ML-evGW0 gives ordered ZnTe0.75S0.25 (Pmc21) a predicted Eg of 2.53 eV.
ML-DFT-HSE06 gives C14H18N4O2 (P-1) a predicted Eg of 3.95 eV.
ML-DFT-HSE06 gives Au2CrO4 (I41/amd) a predicted Eg of 1.54 eV.
ML-DD-RSH-CAM with spin-orbit coupling gives TiSn2O6 (Pca21) a predicted Eg of 4.93 eV.
ML-DFT-HSE06 predicts that Pb3O2(SeO3) (Cmc21) has a predicted Eg of 3.57 eV.
ML-DFT-HSE06 gives Ba3B3AsP2O15 (R-3) a predicted Eg of 5.77 eV.
ML-DFT-HSE06 gives Li4Ni3O5 (R-3m) a predicted Eg of 4.81 eV.
ML-DD-r2SCANH with spin-orbit coupling predicts that Ba3Sn4P6 (P213) has a predicted Eg of 1.65 eV.
ML-DD-RSH-CAM gives Se2CaC3 (P-4n2) a predicted Eg of 3.47 eV.
ML-DFT-HSE06 predicts that AgRbCdO2 (P3m1) has a predicted Eg of 1.78 eV.
ML-DFT-HSE06 predicts that CaMnO3·6H2O (C2/c) has a predicted Eg of 3.96 eV.
ML-DFT-HSE06 predicts that Ge3ReS8F48 (C2/m) has a predicted Eg of 3.36 eV.